Estimates, from a fitted model

ML-estimated Debye temperature [K]:
Ba9Al3P10La, 249
CrH2O4, 302
In12Fe3Ni [Pmmm], 254
LiAgIn2GeSe6, 197
CdRh3C, 334
In12GeSbAs6P9, 257
EuInGd2, 165
Lu2Sn, 229
AgCo2, 328
Mo5Si1.52P1.48 [I4/mcm], 397
CuNa5P2, 331
Te0.94Sn0.9Hg0.06Se0.1, 184
ordered Rb0.5Li0.5NdO2, 342
Ca21Sr4Sb18 [C2/m], 235
Ta5Ti2Al, 274
Ba5Ga4Bi5, 154
Li0.4Mg5.6, 401
V2Os, 448
ZrNbTa, 195
Ti5AgSb3, 321
NbH12Cl3O4F4, 254
Lu0.8Sc0.2IrSn, 249
Ga2SbMo5, 378
PRh3, 336